Estimated by a model fitted to DFT

ML-HSE06 run on beta-Ga2O3 in C2/m, nearest-neighbor pair of lanthanum at a gallium site and a cadmium atom occupying a gallium site (remark: shallow levels aren't counted) finished: +1/0 charge-state transition energy above the VBM = 0.65 eV
surrogate HSE06 run on Cu2O in Pn-3m, Nb on the Cu sublattice and the N-on-O substitution side by side finished: complex binding energy with E_F at the conduction band's bottom = 0.58 eV
estimated HSE06 run on monoclinic ZrO2, nearest-neighbour pair of W on the Zr sublattice and Zn occupying one Zr site (remark: shallow levels aren't counted) finished: ε(-1/-2) − E_V = 3.99 eV
surrogate HSE06 run on alpha-quartz GeO2, Li on Ge's site next to interstitial F (remark: shallow levels aren't counted) finished: (-1/-2) level measured from the valence band maximum = 2.82 eV